- In3SiBi4 (P-43m): ML-r²SCAN+rVV10 plasma energy 3.60 eV